- La3Pd2Ge2Si4 in Immm: ML-DFT (r2SCAN) lowest plasma frequency ωp 2.4 eV
- Sr2CuAl3Sb4 in P-4m2: ML-DFT (r2SCAN) atomic volume 27 A^3/atom
- orthorhombic Sr₃Sb₄ in P2₁2₁2₁: ML-r2SCAN+rVV10 second-order elastic constant C66 21 GPa
- hexagonal ZrMn₃Al₂Au₃ in P6̄m2: ML-DFT (r2SCAN) d ln M/d ln V 0.6